Properties predicted by machine learning for materials that may not exist (not simulated directly)

When Co2FeSi in Fm-3m is calculated with ML-r2SCAN, the average linear thermal expansion coefficient at 300 K is 7.9 ppm/K.
When a-ZTO (Zn:Sn = 68:32) is calculated with ML-r2SCAN (remark: a learned potential made the glass), the static dielectric constant ε_0 is 14.2.
When the LaScO3/SrSnO3 heterojunction, strained to BaHf0.5Ti0.5O3 (001) is calculated with an ML model of a dielectric-dependent hybrid with spin–orbit coupling (remark: this method failed a lab check), the valence band offset of LaScO3 with respect to SrSnO3 is 0.62 eV.
When the calcium vacancy in double perovskite Ca2ScTaO6 is calculated with ML-HSE06 (remark: further charges may be stable), the (+1/0) thermodynamic transition level above the valence band edge is 1.09 eV.